Machine-learning estimates for materials that may not exist (not calculations).

formula, method, remark, "effective gate work function φ_m,eff [eV]"
Hf3Co on amorphous HfO2 with 7 O/nm² between them, ML-r²SCAN, a learned potential made the glass; this method failed a lab check, 3.5
NiIn–amorphous Al2O3 interface, ML-r²SCAN, a learned potential made the glass; this method failed a lab check, 4.0